Approximate values from a learned model for known or invented materials (not first-principles results)

We ran ML-r2SCAN with HSE06 band edges on a WGe2/Si(111) Schottky junction, with Zr segregation (remark: this method failed a lab check) and found that its n-type barrier height is 0.42 eV. When a PdCu3/CdZnTe2(001) Schottky junction is calculated with ML-r2SCAN with HSE06 band edges (remark: this method failed a lab check), the n-type barrier height is 0.69 eV.